Wherever a method is named below, the value is a machine-learned estimate of what it would give, not a calculation or measurement. Some random noise has been added.

Estimated solute segregation energy (energy with the dopant at its preferred interface site less that with it in the semiconductor) for LaH₂ (relaxed from COD 1538926) on Si(111) with one S atom in place of a host Si atom at the interface (remark: an idealized interface) (ML-predicted r2SCAN): about -1.2 eV.
The table lists the ML-predicted r2SCAN dopant segregation energy (best interface site relative to the semiconductor interior, negative if the interface is preferred) for the WSi₂/SiGe(001) heterointerface hosting the Mo interstitial (remark: an idealized interface) as -2.41 eV.
If ML-predicted r2SCAN is used for the Au interstitial at the buried interface of Rh (fcc)-covered Si(001) (remark: an idealized interface), the resulting energy of segregation (dopant at the optimal interface site minus dopant in the semiconductor) is -2.31 eV.
Density functional theory with ML-predicted r2SCAN puts the segregation energy (best interface site versus semiconductor bulk, negative values favour pile-up) for one Sn atom in place of a host Si atom at the interface of SiGe(001) with an overlayer of TiSb (remark: an idealized interface) at -0.5 eV.
Property: segregation energy (energy change on moving the dopant from inside the semiconductor to its most stable interface site); system: Sn at a site normally held by Si at the interface of Si(111) with an overlayer of Yb (fcc) (remark: an idealized interface); ML-predicted r2SCAN value: about -0.4 eV.
